Estimated by a model fitted to DFT

Task: estimate the ML-r2SCAN+rVV10 result for Ag2BaSnSe4(010) with a nickel(111) overlayer (remark: this method failed a lab check: work of separation).
Answer: work of separation W_sep 1.73 J m⁻²

Task: estimate the ML-r2SCAN+rVV10 result for gold(I) bromide (001) with a Zr9S2(001) overlayer (remark: this method failed a lab check: work of separation).
Answer: work of separation W_sep 3.07 J m⁻²

Task: estimate the ML-r2SCAN+rVV10 result for magnesium fluoride (101) with a Nb3B2(111) overlayer (remark: this method failed a lab check: work of separation).
Answer: work of separation W_sep 1.38 J m⁻²

Task: estimate the ML-r2SCAN+rVV10 result for BaMg2Sb2(0001) with a copper(100) overlayer (remark: this method failed a lab check: work of separation).
Answer: work of separation W_sep 1.53 J m⁻²

Task: estimate the ML-r2SCAN+rVV10 result for VTc(100) with a BaNb7O9(001) overlayer.
Answer: work of separation W_sep 4.08 J m⁻²

Task: estimate the ML-r2SCAN+rVV10 result for F-43m GaP(111)A on F-43m BeTe(111)B.
Answer: work of separation W_sep 2.15 J m⁻²

Q: What does ML-r2SCAN+rVV10 give for SrCaGe(001) with a TlAgTe(100) overlayer?
A: The work of separation W_sep is 1.33 J m⁻².

Task: estimate the ML-r2SCAN+rVV10 result for germanium selenide (100) with a barium aluminate (0001) overlayer.
Answer: work of separation W_sep 0.7 J m⁻²

Q: What does ML-r2SCAN+rVV10 give for cobalt(0001) on top of lanthanum scandate (001) (orthorhombic perovskite type) (remark: this method failed a lab check: a work of adhesion's change between two substrates)?
A: The work of separation W_sep is 1.54 J m⁻².

Task: estimate the ML-r2SCAN+rVV10 result for TiW(110) [bcc (110)] with a titanium trialuminide (101) overlayer.
Answer: work of separation W_sep 3.68 J m⁻²

Q: What does ML-r2SCAN+rVV10 give for hexagonal cadmium sulfide (10-10) with a lanthanum oxyfluoride (001) overlayer?
A: The work of separation W_sep is 0.71 J m⁻².

Task: estimate the ML-r2SCAN+rVV10 result for titanium disilicide (001) (Cmcm) with a nickel(111) overlayer.
Answer: work of separation W_sep 4.2 J m⁻²